A fitted model's guesses for materials that may not exist (not calculations).

1. Lu2O3 (space group C2/m), neutral O vacancy, O-rich: ML-DFT-r2SCAN ΔEf 6.90 eV
2. Zn(0001) on TiB(101): ML-r²SCAN+rVV10 (remark: this method failed a lab check) work of separation (WoS) 2.57 J/m^2
3. Re2P on top of Ga2AsSb(110): ML-DFT-r2SCAN interfacial energy 1.33 J/m^2
4. cubic AlC (space group Fm-3m, no. 225): ML-DFT-PBEsol shear modulus G 87 GPa
5. Sr5Al6Ga2AsIr (space group I4/m): ML-PBEsol + SOC ρ(300 K) 71 μΩ cm
6. GaAs0.375Sb0.625/Al0.625Ga0.375As0.5625Sb0.4375, coherently strained to (001)-oriented In0.375Al0.625As: ML-HSE06 + SOC (remark: this method failed a lab check) conduction band offset of the second layer with respect to the first layer 0.35 eV
7. orthorhombic SnZn24HfTe6Se22 (space group Cmc2_1, no. 36): ML-r²SCAN and r²SCAN+rVV10 electronic part of the relative permittivity (εel) 7.04
8. amorphous In44Ge27Sn19Ga10 oxide: ML-r²SCAN+rVV10 (remark: a learned potential made the glass) elastic modulus 103 GPa
9. tetragonal Ga9Sb6As5S15 (space group P42_12, no. 90), antisite Ga on the As sublattice: ML-r²SCAN with HSE06 band edges (remark: further charges may be stable) E(−/0) - E_VBM 1.10 eV
10. a-SiO2–V3Ta interface: ML-DFT-r2SCAN (remark: a learned potential made the glass; this method failed a lab check) eWF 3.95 eV
11. Hg dissolved in Ta at 550 K: ML-DFT-r2SCAN free energy of grain boundary segregation -0.50 eV
12. Se dissolved in Al at 800 K: ML-DFT-r2SCAN free energy of grain boundary segregation -0.87 eV